To the reader: each result here is what a machine-learned model estimates the named functional would give, not a calculation or measurement. Some random noise has been added.

The surrogate HSE06 binding energy for neutral defects (energy released on pairing) for the Sc_i–W_i pair in cubic ZnS is 2.23 eV.
For palladium at an interstitial site at the plane of contact between PdIn and Ge (100) (remark: an idealized interface), the minimum segregation energy (interface minus semiconductor interior, at the most favourable site) at the surrogate r2SCAN level of theory is -2.0 eV.
The surrogate r2SCAN functional places the interfacial segregation energy for the N_Si substitutional defect at the interface of Si (110) with an overlayer of Au (remark: an idealized interface) at -2.15 eV.
For Pb (111) on Nb-terminated NbB2 (0001) (aluminium diboride type) with a sheet density of 4.0e14 sulfur atoms per cm² trapped beneath the film (remark: not checked against measurements), surrogate r2SCAN gives the work of separation (relaxed, with the impurity staying on whichever surface gives the lower energy) as about 1.0 J m-2.
Based on surrogate r2SCAN, the solute segregation energy (energy with the dopant at its preferred interface site less that with it in the semiconductor) for an extra scandium atom between lattice sites at the interface that Si3Ge (001) forms with a-Al2O3 (remark: an idealized interface; a learned potential made the glass) is estimated at -4.5 eV.
With exchange and correlation described by surrogate r2SCAN, the dopant segregation energy for the Y5Si3 (Mn5Si3 type)/Ge (100) interface with one zirconium atom in an interstitial position (remark: an idealized interface) is about -3.3 eV.
Entry for the complex formed by interstitial Sc and Sr substituting for Ge (Sc_i–Sr_Ge) in zinc-blende SiGe (F-43m, No. 216, atomically ordered alloy): surrogate HSE06 E_b for neutral defects (energy released on pairing) = 2.94 eV.
